Estimates for ideal, clean interfaces

With ML-estimated r2SCAN+rVV10, we obtain for Pm-3m NbRh3(110) on Cmcm TaB(010) an interfacial work of separation of 5.77 J m-2.
Calculations on the Fd-3m YNi2(110)/F-43m titanium nickel tin (110) interface with ML-estimated r2SCAN+rVV10 (remark: this method failed a lab check: work of separation) yield an interfacial work of separation of 3.44 J m-2.
Calculations on an iron(110)/silica(111) (α-cristobalite type) stack with ML-estimated r2SCAN+rVV10 (remark: this method failed a lab check: a work of adhesion's change between two substrates) yield an interfacial work of separation of 1.21 J m-2.
Calculations on the Im-3m tungsten(110)/R32 trinickel diselenide (01-12) interface with ML-estimated r2SCAN+rVV10 yield an interfacial work of separation of 3.18 J m-2.
Calculations on a cerium(001)/rock salt-type niobium carbide (110) stack with ML-estimated r2SCAN+rVV10 (remark: this method has passed no lab check, and failed one on pairs that react) yield an interfacial work of separation of 4.07 J m-2.
With ML-estimated r2SCAN+rVV10, we obtain for Pm-3m Fe4N(110) on Fm-3m MgS(100) (remark: this method failed a lab check: work of separation) an interfacial work of separation of 1.53 J m-2.
Calculations on the Cmcm scandium monogermanide (010)/Pm-3n V3Sb(110) interface with ML-estimated r2SCAN+rVV10 yield an interfacial work of separation of 3.43 J m-2.
With ML-estimated r2SCAN+rVV10, we obtain for the Fm-3m ytterbium(111)/C2/c bismuth tetratitanate (201) interface (remark: this method failed a lab check: work of separation) an interfacial work of separation of 2.36 J m-2.
Calculations on the P-3m1 Co2AlSi2(0001)/Fm-3m ceria(111) interface with ML-estimated r2SCAN+rVV10 (remark: this method failed a lab check: work of separation) yield an interfacial work of separation of 2.45 J m-2.
Calculations on the P6_3/mmc nickel arsenide (10-11)/Pnma Ru2Si(001) interface with ML-estimated r2SCAN+rVV10 yield an interfacial work of separation of 2.99 J m-2.
With ML-estimated r2SCAN+rVV10, we obtain for P63mc BeO(0001)A on R-3 CaSnO3(0001) an interfacial work of separation of 2.71 J m-2.
Calculations on the I4/mcm Nb5Ge3(110)/P-6m2 tantalum nitride (11-20) interface with ML-estimated r2SCAN+rVV10 yield an interfacial work of separation of 4.03 J m-2.